Machine-learning estimates for possibly hypothetical materials

## a-Sr0.6Ta0.4O1.37N0.15/GaN interface
ML-r²SCAN with hybrid band edges results
remark: a learned potential made the glass; this method failed a lab check
band offset CBM(Sr0.6Ta0.4O1.37N0.15) − CBM(GaN): 1.75 eV

## GaN(000-1) covered by Ti2N
ML-r²SCAN with HSE06 band edges results
remark: this method failed a lab check
φBn: 0.76 eV

## La3Bi2Sc3O12 in I4122
ML-r²SCAN results
ε∞ (r2SCAN): 4.81

## BeNb2O6 in #2
ML-r²SCAN results
K0: 114 GPa

## junction between Al0.875Ga0.125As0.0625Sb0.9375 and Al0.375Ga0.625Sb (substrate: ZnTe(001))
ML-HSE06 + SOC results
remark: this method failed a lab check
band offset CBM(Al0.375Ga0.625Sb) − CBM(Al0.875Ga0.125As0.0625Sb0.9375): -0.06 eV

## GaReSb2 in #187, (10-12) surface plane
ML-r²SCAN results
surface energy γ: 0.67 J/m2

## Sr2LiNbO6 in C2/m
ML-r²SCAN results
remark: without LO-TO splitting
highest Γ-point phonon frequency: 856 1/cm

## junction between In0.4375Ga0.5625As0.1875P0.8125 and Al0.6875Ga0.3125As0.875P0.125 (substrate: In0.125Ga0.875As(001))
ML-HSE06 + SOC results
remark: this method failed a lab check
band offset CBM(Al0.6875Ga0.3125As0.875P0.125) − CBM(In0.4375Ga0.5625As0.1875P0.8125): 0.15 eV